Estimated by a model fitted to DFT

Calculations on the nitrogen interstitial paired with an indium substitutional on carbon in 4H-SiC (space group P6_3mc, #186) with surrogate HSE06 (remark: shallow levels aren't counted) yield a transition level above valence band (0/-1) of 2.29 eV.